Machine-learning estimates, not calculations

ML-predicted HSE06 gives the H_i defect and a single Ti atom replacing Hf side by side in monoclinic HfO2 (P21/c) (remark: shallow levels aren't counted) a transition level below conduction band (-2/-3) of 0.11 eV.